Rough figures, taken from calculations and perturbed at random

polar orthorhombic HfO2, substitutional Sr on the Hf sublattice paired with a V_O vacancy by approximate HSE06 → binding energy with the Fermi level at mid-gap 2.16 eV